These notes report only estimates from a machine-learned model of what the named methods would give, not calculations or measurements. Some random noise has been added.

Density functional theory with estimated HSE06 puts the association energy for neutral defects (energy cost of separating the pair) for interstitial Al next to interstitial Hf in diamond-cubic Ge (Fd-3m) at 1.8 eV.
Property: overall binding energy; system: the vacancy-centred Zn2SeV cluster in diamond-cubic Ge (remark: all defects neutral); estimated HSE06 value: about 4.17 eV.
The estimated HSE06 prediction for the complex binding energy (positive = bound) for neutral pair from neutral constituents of a nickel–sulfur defect pair (NiSi–SSi) in zinc-blende Si0.5Ge0.5 (F-43m, ordered alloy) is 1.38 eV.
[estimated HSE06] The stepwise interstitial binding energy for an extra Pt atom between lattice sites attached to the dopant-decorated vacancy Zn4V in Si (remark: all defects neutral) is 2.30 eV.
At the estimated HSE06 level, the overall cluster binding energy (all species neutral, positive when more stable than the fully separated parts) for the vacancy-centred AsBeV cluster in diamond-cubic germanium (Fd-3m, cubic) is 2.46 eV.
The predicted E$_{b}$ (positive = bound) for neutral pair from neutral constituents for a substitutional cobalt impurity paired with scandium in an interstitial position in diamond cubic Si (Fd-3m, no. 227), using estimated HSE06, is about 2.03 eV.
At the estimated HSE06 level, the interstitial detachment energy (cost of moving the added interstitial far from the cluster, all species neutral) for the Cl_i defect bound to a vacancy decorated with three Be on adjacent substitutional sites in elemental silicon-I is about 5.4 eV.
Q: What is the estimated HSE06 binding energy (positive if they attract) (between neutral defects) for the Al$_{Ge}$–Ga$_{Ge}$ center in Ge? A: 0.5 eV.
Checked the estimated HSE06 total vacancy-dopant binding energy for a vacancy whose nearest neighbours include one Te and two Be in diamond-cubic germanium (#227) (remark: all defects neutral) and got about 4.0 eV.
Next is a pair made of substitutional Pd and Cu in an interstitial position in α-germanium, where estimated HSE06 puts the association energy for neutral defects (energy cost of separating the pair) at 1.7 eV.
We report the estimated HSE06 Eb for neutral pair from neutral constituents (> 0 is attractive) for the Au-O pair (Auᵢ–Oᵢ) in diamond cubic Si (Fd3̄m, cubic) as about 0.5 eV.
Estimated HSE06 predicts the interstitial-to-cluster binding energy for an interstitial Al atom added to the Al3V cluster in Si (elemental silicon) (remark: all defects neutral) to be 2.7 eV.
The total binding energy (fully separated minus clustered, neutral charge states throughout) that estimated HSE06 assigns to a cluster of three Be and one C substituted next to a vacancy in diamond-cubic Ge (Fd-3m) is 2.23 eV.
The estimated HSE06 prediction for the E_bind (neutral defects, energy cost of separating the pair) of Li_{Ge}–Nb_{i} in α-Ge is 2.34 eV.
Checked the estimated HSE06 pair binding energy (energy released on pairing) for neutral defects for the Fe(Si)–Li(i) pair in zinc-blende Si0.5Ge0.5 (ordered alloy phase) and got 1.3 eV.
Method: estimated HSE06; property: binding energy of the complex (positive if bound) for neutral pair from neutral constituents; structure: Mg_Ge-Ni_Si in zinc-blende SiGe (ordered mixed crystal); value: about 1.31 eV.
Evaluating the pair binding energy (> 0 is attractive) for neutral pair from neutral constituents for an interstitial Au atom complexed with an interstitial Ag atom (Au_{i}–Ag_{i}) in diamond-cubic germanium (Fd-3m) with estimated HSE06 gives 1.2 eV.
